A fitted model's guesses for known or invented materials.

HfMo3B2C2 (space group Amm2, orthorhombic), (001) face | ML-r2SCAN | DFT-r2SCAN adsorption energy of atomic fluorine -1.30 eV
Hf2Co3Zn (space group Imma, orthorhombic), (112) face | ML-RPBE | DFT (RPBE) adsorption energy for H* -0.71 eV
YBiSb2O8 (space group P2/c), (10-1) surface | ML-RPBE | DFT (RPBE) adsorption energy for C* 4.09 eV
HfMn6Ga6 (space group Immm), (121) surface | ML-RPBE | DFT (RPBE) adsorption energy for N* -0.94 eV
ZrPdPt5Au (space group Ama2, orthorhombic), (001) face | ML-r2SCAN | DFT-r2SCAN adsorption energy of atomic fluorine 0.61 eV
MnAu2F8 (space group P21/c, monoclinic), (100) face | an ML model of the study of adsorption in HSE06+D4 (starting from r2SCAN's structures) | energy of adsorption of CO from the D4-corrected HSE06 hybrid functional -0.65 eV
CaMn3Ge2 (space group P63/mmc, hexagonal), (0001) face | ML-r2SCAN | DFT-r2SCAN adsorption energy of atomic hydrogen -0.71 eV
Ti5Si4 (space group P41212, tetragonal), (110) face | ML-RPBE | RPBE-calculated adsorption energy E_ads for CO -2.15 eV
Hg2Ti7O15 (space group P21/m, monoclinic), (001) face | an ML model of the study of adsorption in HSE06 (starting from r2SCAN's structures) | energy of sulfur adsorption with the Heyd–Scuseria–Ernzerhof (HSE06) functional 0.95 eV
LaY2Ga3Se9 (space group P63), (10-10) surface | ML-RPBE | RPBE-calculated adsorption energy E_ads for CO -0.37 eV
V3MnGa (space group C2/m, monoclinic), (001) face | ML-RPBE | DFT (RPBE) adsorption energy for N* -2.00 eV
V2RhC (space group R3m, rhombohedral), (11-20) face | ML-RPBE | RPBE-calculated adsorption energy E_ads for CH3 -0.02 eV
Sr2Pd2Bi3 (space group C2/m, monoclinic), (20-1) face | an ML model of the study of adsorption in HSE06+D4 (starting from r2SCAN's structures) | H adsorption energy (HSE06+D4) 0.06 eV
Hf2GaSb3 (space group P-4m2, tetragonal), (100) face | an ML model of the study of adsorption in HSE06 (starting from r2SCAN's structures) | energy of hydrogen adsorption with the Heyd–Scuseria–Ernzerhof (HSE06) functional -0.55 eV
Ho2S (space group Pnma, orthorhombic), (100) face | ML-r2SCAN | DFT-r2SCAN adsorption energy of atomic fluorine -3.57 eV
Sc3MgRh (space group C2/m, monoclinic), (001) face | ML-RPBE | RPBE-calculated adsorption energy E_ads for OH -2.22 eV
TiFeAl (space group Imma, orthorhombic), (110) face | ML-RPBE | RPBE-calculated adsorption energy E_ads for CO -1.93 eV
Ru3Mo (space group Fm-3m, cubic), (110) face | an ML model of the study of adsorption in HSE06+D4 (starting from r2SCAN's structures) | O adsorption energy (HSE06+D4) -1.07 eV
La2PdCd (space group P4/mmm, tetragonal), (110) face | ML-r2SCAN | OOH adsorption energy (r2SCAN) 1.49 eV
HgIr2S4 (space group Fd-3m, cubic), (100) face | ML-RPBE | DFT (RPBE) adsorption energy for O* 1.27 eV
W2Sb (space group P42/mnm, tetragonal), (001) face | an ML model of the study of adsorption in HSE06+D4 (starting from r2SCAN+rVV10's structures) | H adsorption energy (HSE06+D4) -0.25 eV
NbCuMg (space group P4/nmm, tetragonal), (111) face | an ML model of the study of adsorption in HSE06+D4 (starting from r2SCAN's structures) | energy of adsorption of CO from the D4-corrected HSE06 hybrid functional -2.38 eV
Ti5MoN6 (space group P63/mmc, hexagonal), (10-13) face | an ML model of the study of adsorption in HSE06 (starting from r2SCAN's structures) | energy of chlorine adsorption with the Heyd–Scuseria–Ernzerhof (HSE06) functional -2.38 eV
Sn4Te3O14 (space group Cmmm, orthorhombic), (171) face | an ML model of the study of adsorption in HSE06+D4 (starting from r2SCAN's structures) | energy of adsorption of H2O from the D4-corrected HSE06 hybrid functional -1.19 eV
AuCrS4 (space group P2/m, monoclinic), (111) face | an ML model of the study of adsorption in HSE06 (starting from r2SCAN's structures) | energy of oxygen adsorption with the Heyd–Scuseria–Ernzerhof (HSE06) functional 1.49 eV
Bi2Cr3O8 (space group R-3m, rhombohedral), (0001) face | ML-RPBE | DFT (RPBE) adsorption energy for H* -0.51 eV
Sr2Ir2Zn (space group Immm), (010) surface | ML-r2SCAN | NH3 adsorption energy (r2SCAN) -0.89 eV
Y2Pt4GaPb (space group P-3m1, trigonal), (0001) face | ML-RPBE | DFT (RPBE) adsorption energy for O* -0.62 eV
MoTc (space group Pm-3m, cubic), (110) face | an ML model of the study of adsorption in HSE06+D4 (starting from r2SCAN's structures) | N adsorption energy (HSE06+D4) -1.98 eV
TiNiPt2 (space group P4/mmm, tetragonal), (001) face | ML-r2SCAN | DFT-r2SCAN adsorption energy of atomic fluorine -1.69 eV
Cr12Bi3SbSe24 (space group P-1, triclinic), (001) face | ML-RPBE | DFT (RPBE) adsorption energy for N* 1.24 eV
La6CoPt2 (space group P21/c, monoclinic), (001) face | ML-RPBE | DFT (RPBE) adsorption energy for N* -1.89 eV